Task: estimate the ML-r2SCAN+rVV10 with HSE06 band edges result for the LaVO4(010)/Ge(111) heterojunction.
Answer: CBO (LaVO4 relative to Ge) 0.2 eV

Q: What does ML-r2SCAN+rVV10 with HSE06 band edges give for the BaNiO3(10-10)/InSe(0001) [P63/mmc] heterojunction?
A: The CBO (BaNiO3 relative to InSe) is 1.9 eV.